compound, symmetry, system, method, remark, result
amorphous Mo70B30 oxynitride with 11% N, -, -, ML-r²SCAN, a learned potential made the glass, static dielectric constant 11.6
Sr3Ga2Si3, "Cmcm, #63", -, ML-HSE06, -, estimated band gap 0.00 eV
Ba2Cu3O4I2, I4/mmm, "(001) surface, from the bulk band edges", ML-r²SCAN, -, ionization potential 5.27 eV
ScRu/SiGe(100) stack, -, -, ML-r²SCAN, -, interface energy -0.54 J/m²
RuZn3 on H-terminated diamond(001), -, -, ML-r²SCAN, -, interface energy 1.22 J/m²
Ho2S3 (holmium(III) sulfide), "Pnma, #62", "(101) surface, from the bulk band edges", ML-r²SCAN, 4f levels left out, ionization potential 5.98 eV
AgCd2GaS4(101) slab, "I-42m, #121", -, ML-r²SCAN+rVV10, -, surface energy 0.60 J/m²
ZnHgSb2As2Se8, P1, -, ML-r²SCAN+rVV10, -, hole mass 1.05 m_e
Y2Sc2ZnNiWO12, "P1, #1", -, ML-HSE06, -, static permittivity 23.8
Cs2K4Ag8CCl20, Pbam, -, ML-r²SCAN+rVV10, -, plasma frequency 1.45 eV
glassy Ge0.37As0.33Se0.3, -, -, ML-r²SCAN+D3, a learned potential made the glass, formation energy -0.01 eV/atom
RbCdSb, "P63/mmc, #194", temperature: 300, ML-r²SCAN+rVV10, -, mean lattice thermal conductivity with one isotope of each element at 300 K by the Boltzmann equation in r2SCAN 1.78 W/(m K)
PdSe2O6F2, P-3, -, ML-r²SCAN+rVV10, -, hole mass 5.2 m_e
PbTiO3/K0.5Ag0.5Ta0.75Sb0.25O3 heterojunction grown on LaInO3(001), -, -, an ML model of a dielectric-dependent hybrid + spin-orbit coupling, this method failed a lab check, electron barrier from the first layer into the second 0.38 eV
glassy Zr0.11Se0.68S0.21, -, -, ML-r²SCAN+rVV10, a learned potential made the glass, formation energy -0.21 eV/atom
PbFCl-type lanthanum fluorosulfide(001) slab, -, from the bulk band edges, ML-HSE06, -, ionization potential 6.98 eV
GdGe26Si26Bi, "R3m, #160", Cr atom occupying a Gd lattice site (Cr_Gd), ML-HSE06, further charges may be stable, transition level above valence band (+1/0) 0.01 eV
amorphous B78Si22 oxynitride with 20% N, -, -, ML-r²SCAN+rVV10, a learned potential made the glass, Young's modulus 50.5 GPa
Sr5Ga2Ge, "I4/mcm, #140", -, ML-r²SCAN, -, shear modulus 16.6 GPa
Pm-3m ErMg(100) contact to R-3m KBiS2(10-14), -, -, ML-r²SCAN+rVV10 with HSE06 band edges, this method failed a lab check; 4f levels left out, electron barrier -0.18 eV
Cs2Al2O(OH)6, Aea2, -, ML-r²SCAN, -, mean electron mass 0.45 electron masses
Fm-3m LiF(100)/P-6m2 GaSe(0001) heterostructure, -, -, ML-r²SCAN+rVV10 with HSE06 band edges, -, valence offset (film less substrate) -4.07 eV
YAlO3(001) (orthorhombic perovskite structure)/Sb(0001) interface, -, -, ML-r²SCAN+rVV10 with HSE06 band edges, -, electron barrier 3.99 eV
TaMoO5(001) slab, "C2/c, #15", -, ML-r²SCAN, -, surface energy 0.79 J/m²
Tl4Ta4O13, "F-43m, #216", "neutral vacant O site (Va_O), μ_O at the O-rich limit", ML-r²SCAN, -, defect formation energy 0.16 eV
glassy La0.71Nb0.16Sn0.13O1.725, -, -, ML-r²SCAN, a learned potential made the glass, static dielectric constant 23.9
Cs6TlGaSb4, "Cm, #8", "Ga vacancy (Va_Ga) diffusion, ion charge: 2, path: the easiest", ML-HSE06 on a learned potential's paths, -, migration barrier 1.05 eV
AuGa/Cd2SeTe(110) stack, -, -, ML-r²SCAN, -, interface energy 0.53 J/m²
ZnPO(IO4), Pc, -, ML-r²SCAN, -, hole mass 2.81 m_e
BaSr6Ca3, "P-1, #2", -, ML-r²SCAN, -, resistivity at 300 K 50 μΩ cm
Re3Ag electrode on a-Al2O3, -, -, ML-r²SCAN, a learned potential made the glass; this method failed a lab check, effective work function 4.13 eV
CdSb2MoSe2S5, "R3m, #160", -, ML-r²SCAN, -, estimated band gap 0.30 eV